Estimated by a model fitted to DFT

hexagonal BN(0001) with an orthorhombic Ni₃B(010) overlayer was studied in ML-r2SCAN+rVV10 (remark: this method failed a lab check: work of separation), where its work of separation equals 1.3 J/m². tetragonal Y₂BiO₂(001) with an orthorhombic Ir₃Si₄(100) overlayer was studied in ML-r2SCAN+rVV10, where its work of separation equals 3 J/m². Within ML-r2SCAN+rVV10, L12 ThRh₃(110) with a C15 ScNi₂(110) overlayer is found to have a work of separation of 4.5 J/m². Within ML-r2SCAN+rVV10, I-43d Cu15Si4(110) on Pm-3n Mo3Si(110) is found to have a work of separation of 4.7 J/m².